Formula	Symmetry	System	Method	Remark	Result
Ag3AlGe2O7	C2/c	at 300 K	ML-r2SCAN	-	phonon frequency at which cumulative κ_lat reaches 50% of the total 59.7 cm-1
Sr5P2Te2	#63	-	ML-HSE06	-	predicted direct band gap 1.68 eV
Mg6TiZn2	I4/mmm	-	ML-r2SCAN	-	CIELAB lightness L* 87.9
NaMg4As3	#123	-	ML-r2SCAN+rVV10	-	E_coh 2.91 eV atom⁻¹
Ca2Sn17	#166	-	ML-r2SCAN	-	unscreened plasma energy of the conduction electrons 3.35 eV
Ca4NiPt	#124	-	ML-r2SCAN	-	αs (opaque sample) 39.8 %
Ag (111)/Mo-terminated MoB2 (0001) stack	-	-	ML-r2SCAN+rVV10	this method failed a lab check	angle of contact 0 deg
Tl2YAuS3	#15	-	ML-r2SCAN+rVV10	-	predicted direct-gap volume deformation potential aV 2.53 eV